Approximate values from a learned model for known or invented materials

53TeO2–43BaO–4WO3 glass (mol%)
functional: ML-r2SCAN with HSE06's shift
remark: a learned potential made the glass; this method failed a lab check
estimated Tauc gap: 3.85 eV

Si0.65La0.35O1.443N0.255 glass
functional: ML-r2SCAN with HSE06's shift
remark: a learned potential made the glass; this method failed a lab check
estimated Tauc gap: 5.30 eV

amorphous Hf63Si26Ta11 oxide
functional: ML-r2SCAN with HSE06's shift
remark: a learned potential made the glass; this method failed a lab check
estimated Tauc gap: 5.27 eV

Ge57In13Te30 glass
functional: ML-r2SCAN with HSE06's shift
remark: a learned potential made the glass; this method failed a lab check
estimated Tauc gap: 0.29 eV

amorphous Zr63Hf19Ge18 oxide
functional: ML-r2SCAN with HSE06's shift
remark: a learned potential made the glass; this method failed a lab check
estimated Tauc gap: 5.17 eV

45.6Y2O3–40ZrO2–14.4Sc2O3 glass (mol%)
functional: ML-r2SCAN with HSE06's shift
remark: a learned potential made the glass; this method failed a lab check
estimated Tauc gap: 5.30 eV

85.2La2O3–14.8TeO2 glass (mol%)
functional: ML-r2SCAN with HSE06's shift
remark: a learned potential made the glass; this method failed a lab check
estimated Tauc gap: 4.21 eV

amorphous Si47Y43Al10 oxide
functional: ML-r2SCAN with HSE06's shift
remark: a learned potential made the glass; this method failed a lab check
estimated Tauc gap: 6.31 eV

35.8SiO2–17.2Al2O3–31.8SnO2–15.2In2O3 glass (mol%)
functional: ML-r2SCAN with HSE06's shift
remark: a learned potential made the glass; this method failed a lab check
estimated Tauc gap: 3.49 eV

53SrO–42SiO2–5BaO glass (mol%)
functional: ML-r2SCAN with HSE06's shift
remark: a learned potential made the glass; this method failed a lab check
estimated Tauc gap: 5.59 eV

Sn38Sb30Si32 glass
functional: ML-r2SCAN with HSE06's shift
remark: a learned potential made the glass; this method failed a lab check
estimated Tauc gap: 0.35 eV

Hf0.79P0.11Al0.1O0.802N0.802 glass
functional: ML-r2SCAN with HSE06's shift
remark: a learned potential made the glass; this method failed a lab check
estimated Tauc gap: 3.42 eV